Predictions of a model fitted to DFT

Task: estimate the ML-r²SCAN with HSE06 band edges result for N incorporated on the O sublattice (N_O) in LaCuOS in P4/nmm, No. 129 (in the growth limit that most favours this defect) (remark: further charges may be stable).
Answer: formation energy with Fermi level in mid gap 2.08 eV

Q: What does ML-r²SCAN with HSE06 band edges give for interstitial Cs in CsTmO2 in R-3m (in the growth that favours it most) (remark: further charges may be stable)?
A: The formation energy with Fermi level in mid gap is 5.14 eV.

Q: What does ML-r²SCAN with HSE06 band edges give for Na incorporated on the Sr sublattice (Na_Sr) in BaSr3F8 in Pm-3m, No. 221 (in the growth limit that most favours this defect) (remark: further charges may be stable)?
A: The formation energy with Fermi level in mid gap is -1.11 eV.

Task: estimate the ML model of the study of a defect (r²SCAN, against HSE06's band edges, with one trapped carrier's self-interaction removed) result for Na in an interstitial position (Na_i) in EuOF in Pnma, No. 62 (remark: further charges may be stable).
Answer: defect's formation energy in mid-gap, under the growth that favours it 1.52 eV

Task: estimate the ML-r²SCAN with HSE06 band edges result for a Se vacancy (V_Se) in Li2SnSe3 in C2/m, No. 12 (in the growth limit that most favours this defect) (remark: further charges may be stable).
Answer: formation energy with Fermi level in mid gap 0.72 eV

Task: estimate the ML-r²SCAN with HSE06 band edges result for O incorporated on the P sublattice (O_P) in FeP4 in P21/c, No. 14 (in the growth limit that most favours this defect) (remark: further charges may be stable).
Answer: formation energy with Fermi level in mid gap 2.20 eV

Q: What does ML-r²SCAN+rVV10 with HSE06 band edges give for a Cs vacancy (V_Cs) in Cs3K6Rb12Sb6As in P-1, No. 2 (in the growth limit that most favours this defect) (remark: further charges may be stable)?
A: The formation energy with Fermi level in mid gap is 0.36 eV.

Task: estimate the ML-r²SCAN with HSE06 band edges result for Ge on As's site in BeSiAsP in I212121 (in the growth that favours it most) (remark: further charges may be stable).
Answer: formation energy with Fermi level in mid gap 1.05 eV

Task: estimate the ML-r²SCAN with HSE06 band edges result for N on Ga's site in Ca3GaN3 in P63/m (in the growth that favours it most) (remark: further charges may be stable).
Answer: formation energy with Fermi level in mid gap 2.97 eV

Task: estimate the ML-r²SCAN with HSE06 band edges result for F incorporated on the Se sublattice (F_Se) in AgAlSe2 in I-42d, No. 122 (in the growth limit that most favours this defect) (remark: further charges may be stable).
Answer: formation energy with Fermi level in mid gap 1.81 eV

Task: estimate the ML-r²SCAN+rVV10 with HSE06 band edges result for Zn on the S site (Zn_S) in MgZn2S3 in Cmc21, No. 36 (in the growth limit that most favours this defect) (remark: further charges may be stable).
Answer: formation energy with Fermi level in mid gap 2.88 eV

Q: What does ML-r²SCAN with HSE06 band edges give for an O vacancy (V_O) in Sb(PO4)(OH) in P-1, No. 2 (in the growth limit that most favours this defect) (remark: further charges may be stable)?
A: The formation energy with Fermi level in mid gap is 1.32 eV.

Task: estimate the ML model of the study of a defect (r²SCAN, against HSE06's band edges) result for Sm incorporated on the Ba sublattice (Sm_Ba) in BaPbW2O8 in I-4, No. 82 (remark: further charges may be stable).
Answer: defect's formation energy in mid-gap, under the growth that favours it -0.20 eV

Q: What does ML-r²SCAN+rVV10 with HSE06 band edges give for Y incorporated on the S sublattice (Y_S) in BaAu2SnS4 in C2221, No. 20 (in the growth limit that most favours this defect) (remark: further charges may be stable)?
A: The formation energy with Fermi level in mid gap is 3.95 eV.

Q: What does ML-r²SCAN with HSE06 band edges give for Mg incorporated on the Sc sublattice (Mg_Sc) in Ba2ScTaO6 in Fm-3m, No. 225 (in the growth limit that most favours this defect) (remark: further charges may be stable)?
A: The formation energy with Fermi level in mid gap is -0.77 eV.

Task: estimate the ML-r²SCAN with HSE06 band edges result for interstitial H in Er3CuSnS7 in P63 (in the growth that favours it most) (remark: further charges may be stable).
Answer: formation energy with Fermi level in mid gap 1.53 eV

Q: What does ML-r²SCAN with HSE06 band edges give for the Ca self-interstitial (Ca_i) in CaF2 in Pbcn, No. 60 (in the growth limit that most favours this defect) (remark: further charges may be stable)?
A: The formation energy with Fermi level in mid gap is -2.04 eV.

Q: What does an ML model of the study of a defect (r²SCAN+rVV10, against HSE06's band edges) give for H in an interstitial position (H_i) in Ga4SnSb2Te in I-42m, No. 121 (remark: further charges may be stable)?
A: The defect's formation energy in mid-gap, under the growth that favours it is 1.76 eV.

Q: What does ML-r²SCAN with HSE06 band edges give for B incorporated on the C sublattice (B_C) in CaCO3 in Pnma, No. 62 (in the growth limit that most favours this defect) (remark: further charges may be stable)?
A: The formation energy with Fermi level in mid gap is 0.20 eV.

Task: estimate the ML-r²SCAN with HSE06 band edges result for an O vacancy (V_O) in MgHgB2O5 in R-3m, No. 166 (in the growth limit that most favours this defect) (remark: further charges may be stable).
Answer: formation energy with Fermi level in mid gap 2.61 eV

Q: What does ML-r²SCAN with HSE06 band edges give for Te incorporated on the Sb sublattice (Te_Sb) in chalcopyrite InGaSb2 (in the growth limit that most favours this defect) (remark: further charges may be stable)?
A: The formation energy with Fermi level in mid gap is 0.34 eV.

Q: What does ML-r²SCAN+rVV10 with HSE06 band edges give for a N vacancy (V_N) in Ba3Al3N5 in R-3c, No. 167 (in the growth limit that most favours this defect) (remark: further charges may be stable)?
A: The formation energy with Fermi level in mid gap is 0.76 eV.

Q: What does ML-r²SCAN+rVV10 with HSE06 band edges give for Te on As's site in Ge2SiAs3 in C2/m (in the growth that favours it most) (remark: further charges may be stable)?
A: The formation energy with Fermi level in mid gap is 0.80 eV.

Task: estimate the ML-r²SCAN with HSE06 band edges result for C incorporated on the As sublattice (C_As) in CaGa2As2 in R-3m, No. 166 (in the growth limit that most favours this defect) (remark: further charges may be stable).
Answer: formation energy with Fermi level in mid gap 1.14 eV